Q: What does ML-r2SCAN give for the (100) surface of Ca3TiZr2N6 in C2/m?
A: The surface energy γ is 0.95 J/m².